# Properties predicted by machine learning for materials that may not exist (not simulated directly)

We ran ML-HSE06 on a learned potential's paths on Sc vacancy (V_Sc) diffusion in Al3 N4 Sc1 (Cm) (ion charge: 3, path: the easiest) and found that its migration barrier is 1.35 eV.
We ran ML-r2SCAN on Co2 Fe1 Rh2 (P2/m) and found that its shear modulus is 93 GPa.
When Ni5 Sc7(113) (P4/mmm) is calculated with ML-r2SCAN, the work function Φ is 3.33 eV.
We ran ML-r²SCAN+rVV10 with HSE06 band edges on P63/mmc Ti(0001) on C2/c Bi2Se3O10(110) (remark: this method failed a lab check) and found that its n-type Schottky barrier height is 1.43 eV.
We ran ML-r2SCAN on KBe4P3 (P4/mmm) and found that its hole effective mass is 0.53 mₑ.
We ran ML-r²SCAN+rVV10 on O8 Se1 Te3(01-1) (P-1) and found that its E_vac − E_VBM is 6.29 eV.
We ran ML-r²SCAN+rVV10 on a two-layer RuOCl2 slab (remark: this method failed a lab check) and found that its work of separation W_sep is 0.270 J/m^2.
We ran ML-r²SCAN+rVV10 on KNaMgSnSe4 (P-42c) and found that its ΔE_f is -1.11 eV/atom.
When F2 La2 Ni1 O3 (C2/c) is calculated with ML-r²SCAN+U, the ΔE_f is -3.33 eV/atom.
We ran ML-r²SCAN+rVV10 on amorphous Hf50Mo27Al23 oxide (remark: a learned potential made the glass) and found that its density is 6.90 g cm⁻³.
We ran ML-r²SCAN with HSE06's shift on amorphous hafnium yttrium oxynitride (Hf0.56Y0.44O1.251N0.353) (remark: a learned potential made the glass; this method failed a lab check) and found that its predicted band gap energy by the Tauc method is 3.84 eV.
We ran ML-r2SCAN on Ni alloyed with Os (T = 750 K) and found that its free energy of grain boundary segregation is -0.15 eV.
We ran ML-r2SCAN on the (21-31) surface of Rh3S2 (R32) and found that its surface energy per unit area is 1.06 J/m^2.
We ran ML-r²SCAN+rVV10 on Rb3VSe4 (Pnma) and found that its K_0 is 18.7 GPa.
When GaP(110) contacted by V3Si is calculated with ML-r2SCAN, the interfacial energy is 0.62 J/m^2.
When diamond(100) contacted by LuB2 is calculated with ML-r2SCAN, the interfacial energy is 3.91 J/m^2.
When Ba2 Bi2 In1 Te1(110) (P42/mcm) is calculated with ML-r²SCAN+rVV10, the surface energy per unit area is 0.46 J/m^2.
We ran ML-HSE06 on Ac1 Ir1 O5 (P-1) and found that its m_e* is 2.09 mₑ.
We ran ML-r2SCAN on Ga4 Ge1 Mo6 N4 Ti4 (Pm) and found that its bulk resistivity at room temperature is 66 uOhm cm.
We ran ML-r2SCAN on calcium pyrovanadate(11-1) (C2/m) (from the bulk band edges) and found that its E_vac − E_VBM is 7.69 eV.
We ran ML-r2SCAN on amorphous silicon aluminum oxynitride (Si0.52Al0.48O1.509N0.168) (remark: a learned potential made the glass) and found that its predicted E_g including tail states is 3.88 eV.
When Al(111) bonded to YVO4(110) is calculated with ML-r²SCAN+rVV10 with HSE06 band edges, the n-type Schottky barrier height is 0.27 eV.
We ran ML-r2SCAN on thallium gallium disulfide (P4/nmm) and found that its clamped-ion permittivity ε_∞ computed with the r2SCAN functional is 7.19.
We ran ML-r²SCAN+rVV10 on H22 N12 O6 Zn1 (P-1) and found that its m_e* is 5.7 mₑ.